A fitted model's guesses for real and hypothetical materials (not calculations).

When Ag1 Ca2 Pd1 Sb2 [#187] is calculated with ML-r²SCAN, the bulk modulus is 58 GPa.